Predictions of a model fitted to DFT for known or invented materials (not calculations):

With ML-r2SCAN meta-GGA, we obtain for tetragonal Au1 In1 Sr2 [No. 123] an elastic stiffness constant C66 of 21 GPa.